## a-SiO₂–Nb₃Ba interface
ML-r²SCAN results
remark: a learned potential made the glass; this method failed a lab check
effective work function: 2.89 eV

## a-SiO₂–ZrSn interface
ML-r²SCAN results
remark: a learned potential made the glass; this method failed a lab check
effective work function: 4.15 eV

## a-HfO₂–crystalline Ta₃NbC₄ interface
ML-r²SCAN results
remark: a learned potential made the glass; this method failed a lab check
effective work function: 3.95 eV

## a-ZrO₂–crystalline AlReN₂ interface
ML-r²SCAN results
remark: a learned potential made the glass; this method failed a lab check
effective work function: 4.01 eV

## crystalline RuW on amorphous SiO2
ML-r²SCAN results
remark: a learned potential made the glass; this method failed a lab check
effective work function: 4.39 eV

## crystalline HfTaN2 on amorphous HfO2 with 7 O/nm² between them
ML-r²SCAN results
remark: a learned potential made the glass; this method failed a lab check
effective work function: 4.39 eV

## a-Al₂O₃–Ti₃Au interface
ML-r²SCAN results
remark: a learned potential made the glass; this method failed a lab check
effective work function: 3.84 eV

## a-SiO₂–CoTi interface
ML-r²SCAN results
remark: a learned potential made the glass; this method failed a lab check
effective work function: 3.73 eV

## a-HfO₂–largely disordered W₃Ca interface, with 2 interfacial O atoms per nm²
ML-r²SCAN results
remark: a learned potential made the glass; this method failed a lab check
effective work function: 3.53 eV

## a-Al₂O₃–BiNi interface
ML-r²SCAN results
remark: a learned potential made the glass; this method failed a lab check
effective work function: 4.34 eV

## crystalline Ir3Ag on amorphous ZrO2
ML-r²SCAN results
remark: a learned potential made the glass; this method failed a lab check
effective work function: 4.80 eV

## AgNi on amorphous ZrO2
ML-r²SCAN results
remark: a learned potential made the glass; this method failed a lab check
effective work function: 4.08 eV

## crystalline Tc3W on amorphous HfO2
ML-r²SCAN results
remark: a learned potential made the glass; this method failed a lab check
effective work function: 4.19 eV

## a-HfSiO₄–crystalline Ti₃Mo interface, with 2 interfacial O atoms per nm²
ML-r²SCAN results
remark: a learned potential made the glass; this method failed a lab check
effective work function: 3.96 eV

## a-HfO₂–crystalline Zr₃AlC₄ interface, with 4.5 interfacial O atoms per nm²
ML-r²SCAN results
remark: a learned potential made the glass; this method failed a lab check
effective work function: 3.55 eV

## a-ZrO₂–crystalline NbZrN₂ interface
ML-r²SCAN results
remark: a learned potential made the glass; this method failed a lab check
effective work function: 3.52 eV

## a-Al₂O₃–IrAg interface
ML-r²SCAN results
remark: a learned potential made the glass; this method failed a lab check
effective work function: 4.20 eV

## a-HfSiO₄–Pd₃Mo interface
ML-r²SCAN results
remark: a learned potential made the glass; this method failed a lab check
effective work function: 4.75 eV

## crystalline HfYN2 on amorphous HfO2 with 7 O/nm² between them
ML-r²SCAN results
remark: a learned potential made the glass; this method failed a lab check
effective work function: 3.82 eV

## a-SiO₂–largely disordered LaTc interface
ML-r²SCAN results
remark: a learned potential made the glass; this method failed a lab check
effective work function: 2.94 eV

## a-Al₂O₃–Cu₃Au interface
ML-r²SCAN results
remark: a learned potential made the glass; this method failed a lab check
effective work function: 4.38 eV

## HfIn on amorphous ZrO2
ML-r²SCAN results
remark: a learned potential made the glass; this method failed a lab check
effective work function: 3.78 eV

## a-Al₂O₃–Zr₃Cd interface
ML-r²SCAN results
remark: a learned potential made the glass; this method failed a lab check
effective work function: 3.69 eV

## crystalline Ni3Pt on amorphous SiO2
ML-r²SCAN results
remark: a learned potential made the glass; this method failed a lab check
effective work function: 4.77 eV

## a-ZrO₂–Bi₃Pt interface
ML-r²SCAN results
remark: a learned potential made the glass; this method failed a lab check
effective work function: 4.32 eV

## a-ZrO₂–crystalline TaZrC₂ interface, with 4.5 interfacial O atoms per nm²
ML-r²SCAN results
remark: a learned potential made the glass; this method failed a lab check
effective work function: 3.54 eV

## MgSc on amorphous SiO2
ML-r²SCAN results
remark: a learned potential made the glass; this method failed a lab check
effective work function: 3.34 eV

## a-ZrO₂–largely disordered La₃Mg interface, with 4.5 interfacial O atoms per nm²
ML-r²SCAN results
remark: a learned potential made the glass; this method failed a lab check
effective work function: 3.46 eV

## a-Al₂O₃–Cr₃Ir interface
ML-r²SCAN results
remark: a learned potential made the glass; this method failed a lab check
effective work function: 4.33 eV

## a-ZrO₂–Zr₃Sb interface
ML-r²SCAN results
remark: a learned potential made the glass; this method failed a lab check
effective work function: 3.67 eV

## BaZr on amorphous ZrO2
ML-r²SCAN results
remark: a learned potential made the glass; this method failed a lab check
effective work function: 3.56 eV

## a-Al₂O₃–TiW interface
ML-r²SCAN results
remark: a learned potential made the glass; this method failed a lab check
effective work function: 3.73 eV